Formula & Theory & Remark & Hole barrier from the first layer into the second [eV] \\
\hline
GaSb/Al₀.₈₇₅Ga₀.₁₂₅P₀.₀₆₂₅Sb₀.₉₃₇₅ interface, strained to In₀.₂₅Al₀.₇₅Sb (001) & ML-HSE06 with spin–orbit coupling & this method failed a lab check & 0.4 \\
InAs/In₀.₇₅Al₀.₁₈₇₅Ga₀.₀₆₂₅As interface, strained to GaSb (001) & ML-HSE06 with spin–orbit coupling & this method failed a lab check & 0.0 \\
Al0.5Ga0.5N/In0.125Al0.375Ga0.5N on Al0.1875Ga0.8125N(0001) & ML-HSE06 with spin–orbit coupling & this method failed a lab check & -0.3 \\
In₀.₇₅Al₀.₁₈₇₅Ga₀.₀₆₂₅As/In₀.₂₅Ga₀.₇₅As₀.₅₆₂₅Sb₀.₄₃₇₅ interface, strained to In₀.₈₇₅Al₀.₁₂₅As (001) & ML-HSE06 with spin–orbit coupling & this method failed a lab check & -0.4 \\
InP/Al₀.₈₇₅Ga₀.₁₂₅As interface, strained to GaAs (110) & ML-HSE06 with spin–orbit coupling & this method failed a lab check & 0.2 \\
Al₀.₃₁₂₅Ga₀.₆₈₇₅P/In₀.₅Ga₀.₅P interface, strained to GaP (001) & ML-HSE06 with spin–orbit coupling & this method failed a lab check & -0.4 \\
In₀.₅Al₀.₅P/Al₀.₇₅Ga₀.₂₅As interface, strained to GaAs (001) & ML-HSE06 with spin–orbit coupling & this method failed a lab check & -0.4 \\
In₀.₆₂₅Al₀.₃₇₅P/AlAs₀.₂₅P₀.₇₅ interface, strained to GaAs (001) & ML-HSE06 with spin–orbit coupling & this method failed a lab check & 0.2 \\
In₀.₀₆₂₅Ga₀.₉₃₇₅As₀.₆₂₅P₀.₃₇₅/AlAs interface, strained to GaAs (001) & ML-HSE06 with spin–orbit coupling & this method failed a lab check & 0.5 \\
CdS/Hg₀.₄₃₇₅Cd₀.₅₆₂₅S₀.₃₇₅Te₀.₆₂₅ interface, strained to ZnTe (001) & ML-HSE06 with spin–orbit coupling & this method failed a lab check & -1.1 \\
Cd0.375Mg0.625S0.1875Te0.8125/InAs0.75Sb0.25 on GaSb(001) & ML-HSE06 with spin–orbit coupling & this method failed a lab check & -0.7 \\
In₀.₉₃₇₅Ga₀.₀₆₂₅As/In₀.₃₁₂₅Al₀.₆₈₇₅As interface, strained to In₀.₃₇₅Ga₀.₆₂₅As (001) & ML-HSE06 with spin–orbit coupling & this method failed a lab check & 0.5 \\